ML-r²SCAN gives SmBiAs2 (#129) an ε″(633 nm) of 21.5. ML-r²SCAN predicts that VFe5Ni6Pt6 (P4/mmm) has an ε″(633 nm) of 36.8. ML-r²SCAN gives Mg4Si3Ni6Ag2 (Cmcm) an ε″(633 nm) of 15.8. ML-r²SCAN gives Er8As3Te4S (#166) an ε″(633 nm) of 5.8. ML-r²SCAN gives Mg2Pd3Sn (#166) an ε″(633 nm) of 16.8. ML-r²SCAN gives La8PdIn2 (#65) an ε″(633 nm) of 22.4. ML-r²SCAN gives CaRhPdSc2 (#9) an ε″(633 nm) of 14.2. ML-r2SCAN+rVV10 predicts that Ca2GaBi (#63) has an ε″(633 nm) of 15.1. ML-r²SCAN predicts that Sr2MgIr2Zn (Ibam) has an ε″(633 nm) of 21.2. ML-r²SCAN predicts that MgRh2CoC (#123) has an ε″(633 nm) of 25.3. ML-r²SCAN predicts that ScSi2Ge2 (#139) has an ε″(633 nm) of 31.8. ML-r²SCAN gives Ti6NbAl5 (Immm) an ε″(633 nm) of 26.1. ML-r²SCAN gives Ba2AgIn3Sn4 (#115) an ε″(633 nm) of 24.1. ML-r²SCAN gives CaLa3Mg12Al2In2 (#12) an ε″(633 nm) of 22.0. ML-r²SCAN gives UFe4B4 (#65) an ε″(633 nm) of 24.9. ML-r²SCAN gives Au4Al4Bi (#139) an ε″(633 nm) of 26.5. ML-r²SCAN gives Zr4AuPN2 (#187) an ε″(633 nm) of 18.8. ML-r²SCAN predicts that Ca5Pd4Ag (#123) has an ε″(633 nm) of 7.3. ML-r2SCAN+rVV10 gives La5AlTe4 (I4/m) an ε″(633 nm) of 7.1. ML-r²SCAN predicts that Y8Mg3CrSi2Ge2 (#189) has an ε″(633 nm) of 16.8. ML-r2SCAN+rVV10 gives SrMg2LaSe4 (P2/m) an ε″(633 nm) of 1.0. ML-r²SCAN gives La3Pd2Ag3 (Cmcm) an ε″(633 nm) of 12.6. ML-r²SCAN gives Sc3SnC (Pnma) an ε″(633 nm) of 16.1. ML-r²SCAN predicts that Ag4Zn (I4/mmm) has an ε″(633 nm) of 1.8.